Estimated by a model fitted to DFT

With ML-predicted r2SCAN, we obtain for interstitial Al with charge -1 in Hf0.5Zr0.5O2 in hafnia's polar orthorhombic form, with Hf and Zr in alternate (001) planes an energy barrier for diffusion (excluding formation) of 1.42 eV.
Calculations on the first-neighbour pair formed by the Nb-on-B substitution and Ge on the B sublattice in bulk hexagonal BN with ML-predicted HSE06 (remark: shallow levels aren't counted) yield a position of the -1/-2 level above the VBM of 5.47 eV.
With ML-HSE06, we obtain for Bi on Si's site next to Te on Si's site in 4H-SiC (remark: shallow levels aren't counted) a location of ε(+3/+1) above the valence band edge of 1.56 eV.
With ML-estimated r2SCAN, we obtain for migration of interstitial Al in ZnS (F-43m) (zinc-blende, charge +1) a diffusion barrier of 1.06 eV.
Calculations on interstitially diffusing Cr in the +2 charge state in cuprite Cu2O with estimated r2SCAN yield a rate-limiting migration barrier of 0.61 eV.
With ML-predicted HSE06, we obtain for Ni at an interstitial site adjacent to C occupying one O site in wurtzite ZnO a stabilization energy of the pair in C_O(0) + Ni_i(+2) → C_O–Ni_i(+2) of 1 eV.
With surrogate r2SCAN, we obtain for Co in interstitial configuration in charge state +3 in HfO2 (P21/c) (monoclinic) an activation energy for migration of 3.74 eV.
With ML-HSE06, we obtain for Te on N's site next to interstitial H in wurtzite GaN (P63mc) a reaction energy gain for Te_N(+1) + H_i(+1) → Te_N–H_i(+2) of -0.33 eV.
Calculations on one Mn atom in place of a host Al atom directly beside one Hf atom in place of a host Al atom in wurtzite AlN with estimated HSE06 yield a binding energy when E_F lies at mid-gap of 0.75 eV.
With estimated HSE06, we obtain for the 0 state of O in interstitial configuration in MoS2 (P63/mmc) (bulk 2H) a migration enthalpy of 1.5 eV.
Calculations on a complex of fluorine substituting for oxygen and an extra, interstitial lithium atom in α-quartz SiO2 (P3221) with ML-estimated HSE06 yield a charge-conserving binding energy for F_O(-1) + Li_i(-1) → F_O–Li_i(-2) of -0.03 eV.
Calculations on the first-neighbour pair formed by the Si-on-Sn substitution and Si on the Sn sublattice in rutile SnO2 (P42/mnm) with ML-estimated HSE06 yield a binding energy of the 0 complex of 0.27 eV.
With ML-predicted HSE06, we obtain for Pt on the Si site paired with a Fe interstitial in c-Si (remark: shallow levels aren't counted) a +1/0 ionization level above the VBM of 0.46 eV.
Calculations on the In_Zr-Ta_Zr pair in monoclinic ZrO2 (P21/c) with ML-estimated HSE06 yield an equilibrium binding energy at the host's own trapped hole's level of -0.05 eV.
With ML-HSE06, we obtain for a Mn interstitial beside Ti replacing an In atom in bixbyite In2O3 (Ia-3) a Fermi-level-dependent binding energy at mid-gap of -0.49 eV.
With estimated HSE06, we obtain for the nearest-neighbour pair of the Mg-on-Ga substitution and one Be atom in an interstitial position in β-Ga2O3 (C2/m) a binding energy (positive if they attract) (Mg_Ga(-1) + Be_i(+2) → Mg_Ga–Be_i(+1)) of 1.16 eV.
With estimated HSE06, we obtain for Bi in place of one Ge atom next to a S atom occupying a Si site in zinc-blende SiGe (an ordered alloy) an association energy for Bi_Ge(+1) + S_Si(0) → Bi_Ge–S_Si(+1) of 0.84 eV.
With surrogate r2SCAN, we obtain for interstitially diffusing Pd with charge +1 in Al2O3 (corundum) a migration barrier of 1.9 eV.
Calculations on the Ca-on-Ge substitution in the first coordination shell of the Ni_i defect in rutile GeO2 with ML-HSE06 yield a binding energy evaluated at the conduction band's bottom of 0.62 eV.
Calculations on Ba_Ga bound to a nearest-neighbour Ga vacancy [-2] in zinc-blende GaSb with surrogate r2SCAN yield a hopping barrier for long-range diffusion of 2.22 eV.
With ML-estimated HSE06, we obtain for the first-neighbour pair formed by a vacancy left by a missing In atom and Ga substituting for In in zinc-blende InP (remark: shallow levels aren't counted) a -2/-3 charge-state transition energy above the VBM of 1.05 eV.
Calculations on a vacant O site directly beside Y substituting for Hf in hafnon, HfSiO4 with estimated HSE06 (remark: shallow levels aren't counted) yield a CBM-referenced depth of ε(+1/-1) of 3.51 eV.
Calculations on the N_C-O_C pair in diamond with surrogate HSE06 yield a neutral binding energy of 3.74 eV.
Calculations on Li on Sn's site next to Li on Sn's site in litharge-type SnO with ML-estimated HSE06 (remark: shallow levels aren't counted) yield a thermodynamic 0/-1 level above the valence band of 0.07 eV.